Surrogate-model predictions

Crystal & Method & Remark & Interfacial work of separation [J/m²] \\
\hline
413 MAX phase AlTi$_{4}$N$_{3}$(0001) deposited on cubic NaBr(100) & ML-r2SCAN+rVV10 & this method failed a lab check: work of separation & 0.59 \\